VTlO₃ (#62) by ML-DFT-r2SCAN → formation energy per atom -2.09 eV/atom
C6H8K2O11S2 (P-1) by ML-r2SCAN+rVV10 → formation energy per atom -1.03 eV/atom
In₂₆GdLaSe₄₂ (#194) by ML-r2SCAN+rVV10 → formation energy per atom -0.75 eV/atom
AlZr₆Sb₂ (#189) by ML-DFT-r2SCAN → formation energy per atom -0.67 eV/atom